# Neural-network predictions for known or invented materials (not calculations)

crystal & theory & remark & formation energy E$_f$ [eV atom⁻¹] \\
\hline
As$_4$Mo$_{10}$Sb$_{70}$Se$_{16}$ glass & ML-r²SCAN+rVV10 & a learned potential made the glass & 0.01 \\